Task: estimate the ML-r2SCAN+rVV10 result for the AlB2-type yttrium disilicide (101̄1)/rhombohedral La₂GeI₂(0001) interface.
Answer: smallest cross-interface atomic separation 3.3 Å

Task: estimate the ML-r2SCAN result for CaPtInCu in Cmc21.
Answer: Poisson's coefficient ν 0.33

Task: estimate the ML-r2SCAN shifted to the HSE06 gap result for Ce4PuO10 in I4/m.
Answer: direct-transition absorption coefficient α(589 nm) 0 per μm

Task: estimate the ML-r2SCAN result for Sc4Ti2Si3P3 in C2/c.
Answer: RMS Fermi velocity 3.5 ×10⁵ m/s